Pd$_{3}$O$_{2}$Cl$_{2}$ (Cmcm, orthorhombic), interstitial H atom by an ML model of the study of a defect (r²SCAN+rVV10, against HSE06's band edges) (remark: further charges may be stable) => defect formation energy at mid-gap under the most favorable growth conditions 1.09 eV
Ni$_{4}$Rh$_{5}$ (I4/mmm, tetragonal), (001) slab by ML-r²SCAN+rVV10 => electron work function 4.73 eV
C2/m CuAl(001) on I4/mmm Sr2TiO4(001) by ML-r²SCAN+rVV10 (remark: this method failed a lab check) => interfacial work of separation 1.47 J/m^2
Bi$_{2}$Se$_{3}$ monolayer/Bi(0001) by ML-r²SCAN+rVV10 => unrelaxed work of adhesion 0.34 J/m^2
KAgZrTe3 (P21/m), (102) surface by ML-r²SCAN+rVV10 => specific surface energy 0.39 J/m^2
B$_{6}$TeO$_{12}$ (R-3, rhombohedral), (10-11) slab, from the bulk band edges by ML-HSE06 => VBM depth below vacuum 9.54 eV
Ir2VTe2 (Pbam), (010) surface by ML-r2SCAN => electron work function 4.25 eV
NaYTe$_{4}$ (P4/nbm, tetragonal) by ML-r²SCAN and r²SCAN+rVV10 => total (electronic + ionic) dielectric constant 14.6
Hf$_{5}$Sb$_{3}$ (I4/mcm, tetragonal) by ML-r2SCAN => G 53 GPa
amorphous Ge52Te48 oxide by ML-r²SCAN+rVV10 (remark: a learned potential made the glass) => Young's modulus E 50.6 GPa
Pr$_{2}$Cu$_{5}$AgSn (F-43m, cubic) by ML-r2SCAN => incompressibility 95 GPa
KRb2Na2YInF11 (P-1, no. 2) by ML-r2SCAN => formation enthalpy -3.31 eV per atom
monolayer BiOI on Ag(100) by ML-r²SCAN+rVV10 => unrelaxed work of adhesion 0.50 J/m^2
NbCo$_{3}$Ni$_{8}$ (P3m1, trigonal) by ML-r2SCAN => plasma frequency 2.99 eV
ZnHg$_{3}$Ti$_{4}$O$_{12}$ (Im-3, cubic) by ML-r²SCAN+U => effective mass of electrons 0.55 m0
LaNaS$_{2}$ (R-3m, rhombohedral) by ML-r²SCAN+rVV10 => incompressibility 44.4 GPa
YScPa$_{2}$O$_{8}$ (P2$_{1}$, monoclinic) by ML-r2SCAN => formation enthalpy -3.92 eV per atom
GaTe$_{3}$As$_{6}$Ir$_{3}$ (R-3, rhombohedral), (10-11) slab by ML-RPBE => DFT-RPBE OH adsorption energy -0.02 eV
NbRe$_{7}$Si$_{8}$Pt$_{8}$ (P3m1, trigonal) by ML-r2SCAN => incompressibility 242 GPa
Cr–Ta–Si glass (36 at.% Cr, 15 at.% Ta and 49 at.% Si) by ML-r2SCAN (remark: a learned potential made the glass; the modulus is about 15% above a fully relaxed glass's) => Young's modulus E 171 GPa
amorphous Ti48Nb28La24 oxide by ML-r²SCAN+rVV10 (remark: a learned potential made the glass) => mass density 4.84 g/cm3
W$_{3}$Pb/amorphous SiO$_{2}$ gate stack by ML-r2SCAN (remark: a learned potential made the glass; this method failed a lab check) => Φ$_{m}$,eff 4.24 eV
Ba0.5Sr0.5Hf0.5Sn0.5O3/KTaO3 on SrHf0.75Ti0.25O3(001) by an ML model of a dielectric-dependent hybrid+SOC (remark: this method failed a lab check) => CBO (KTaO$_{3}$ − Ba$_{0.5}$Sr$_{0.5}$Hf$_{0.5}$Sn$_{0.5}$O$_{3}$) -2.67 eV
amorphous Ti36Si30Ta28Y6 oxide by ML-HSE06 (remark: a learned potential made the glass) => estimated band gap including tail states 4.42 eV